Values estimated by a neural network (not simulated directly):

When NiPdTe (#11) is calculated with ML-r²SCAN, the plasma frequency ωp is 4.03 eV.

We ran ML-r²SCAN on ScZr₅Ru₆ (#65) and found that its plasma frequency ωp is 4.91 eV.

We ran ML-r²SCAN on BaRuZnP₂ (#119) and found that its plasma frequency ωp is 3.67 eV.

When Y₅Ni₂Si (#140) is calculated with ML-r²SCAN, the plasma frequency ωp is 2.08 eV.

We ran ML-r²SCAN on Y₂NiRuAl₄ (#38) and found that its plasma frequency ωp is 3.73 eV.

We ran ML-r²SCAN on Ta2Co2In (P3121) and found that its plasma frequency ωp is 1.76 eV.

When ZrTiTe (Pnma) is calculated with ML-r²SCAN, the plasma frequency ωp is 2.14 eV.

When Ni₄Sb₃Se (#65) is calculated with ML-r2SCAN+rVV10, the plasma frequency ωp is 4.78 eV.

When Sr₆Nb₄O₁₅ (#15) is calculated with ML-r²SCAN, the plasma frequency ωp is 1.61 eV.

When ZrFeIrGa (#216) is calculated with ML-r²SCAN, the plasma frequency ωp is 1.61 eV.

We ran ML-r²SCAN on Ba₂Au₃In₄Bi (#25) and found that its plasma frequency ωp is 3.64 eV.

When Rh₃AuSn₄ (#6) is calculated with ML-r²SCAN, the plasma frequency ωp is 4.38 eV.

We ran ML-r²SCAN on Sc₂ZrPt₄Mg₄ (#71) and found that its plasma frequency ωp is 3.45 eV.

When Y₂CaCu₃Ge₄ (#115) is calculated with ML-r²SCAN, the plasma frequency ωp is 3.76 eV.

When La₂Pt₃NiZn₄ (#115) is calculated with ML-r²SCAN, the plasma frequency ωp is 4.04 eV.

When Mg₁₆Ti₄Ga₄Bi₂Ir₃ (#187) is calculated with ML-r²SCAN, the plasma frequency ωp is 2.19 eV.

When Co₄NiRhIr₂ (#123) is calculated with ML-r²SCAN, the plasma frequency ωp is 5.44 eV.

When BaIn₆ (#125) is calculated with ML-r²SCAN, the plasma frequency ωp is 3.80 eV.

When Ta₁₆Al₅Ga₃₅ (#47) is calculated with ML-r²SCAN, the plasma frequency ωp is 2.98 eV.

When YIr₂Ge₂ (#129) is calculated with ML-r²SCAN, the plasma frequency ωp is 4.03 eV.

When Mn₂VRh (#123) is calculated with ML-r²SCAN, the plasma frequency ωp is 3.99 eV.

We ran ML-r²SCAN on CsPd2Rh2O8 (P21/m) and found that its unscreened plasma frequency ωp from the r²SCAN functional is 0.77 eV.

We ran ML-r²SCAN on Hf12Al3Sn (P4/mmm) and found that its plasma frequency ωp is 3.13 eV.

When CaCo₂Pt₈ (#12) is calculated with ML-r²SCAN, the plasma frequency ωp is 3.16 eV.